Estimates from a network trained on simulations (not first-principles results):

We ran ML-r2SCAN meta-GGA on NaAl2HfMoN5 (P63/mmc) and found that its shear modulus is 123 GPa.
When an orthorhombic HfGe2 (010)/cubic BaZrO3 (100) stack is calculated with ML-r2SCAN+rVV10 with HSE06 band edges (remark: this method failed a lab check), the n-type Schottky barrier is 0.8 eV.
When Be4As2Te (No. 137) (temperature: 300) is calculated with ML-r2SCAN meta-GGA, the isotope-pure κ_ph at room temperature, averaged over directions (BTE, r2SCAN) is 14 W/m-K.
When GdCrBr6 (No. 5) is calculated with ML-r2SCAN+U+rVV10, the effective mass of holes is 2.4 m₀.